| Compound | Space group | Case | Method | Remark | Result |
|---|---|---|---|---|---|
| Sc3CdC2 | P63/mmc, #194 | - | ML-r2SCAN | - | estimated bandgap 0.0 eV |
| ScB2/CdS(10-10) interface | - | - | ML-r2SCAN | - | interface energy 0.1 J m-2 |
| monolayer ZrS2 on Ag(111) | - | - | ML-r²SCAN+rVV10 with HSE06 band edges | this method failed a lab check | barrier height Φ_Bn 0.3 eV |
| Pd(111)/GaSe monolayer contact | - | - | ML-r²SCAN+rVV10 | - | ideal work of separation (unrelaxed) 1.1 J m-2 |
| K2NaScAs2 | Ibam | (010) surface | ML-r²SCAN+rVV10 | - | ionization energy 2.3 eV |
| Ti4Ni15Zn | P4/mmm, #123 | - | ML-r2SCAN | - | ω_p 2.2 eV |
| In0.3125Al0.4375Ga0.25N–In0.125Al0.75Ga0.125N heterointerface, (0001) orientation, at the in-plane lattice constant of GaN | - | - | ML-HSE06+SOC | this method failed a lab check | valence band offset (In0.3125Al0.4375Ga0.25N relative to In0.125Al0.75Ga0.125N) 0.4 eV |
| monolayer HfS2 on PtTe | - | - | ML-r²SCAN+rVV10 | - | ideal work of separation (unrelaxed) 0.3 J m-2 |
| ZnAgPd2 | Pmma | - | ML-r2SCAN | - | estimated bandgap 0.0 eV |
| Y2MgPdO6 | P21/c | - | ML-r²SCAN+rVV10 | - | estimated bandgap 2.3 eV |
| LaYRh2Fe | Imm2 | - | ML-r2SCAN | - | bulk modulus B_0 104 GPa |
| BaZrO3–KNbO3 heterointerface, (001) orientation, at the in-plane lattice constant of SrSnO3 | - | - | an ML model of a dielectric-dependent hybrid+SOC | this method failed a lab check | conduction band offset (KNbO3 relative to BaZrO3) -2.0 eV |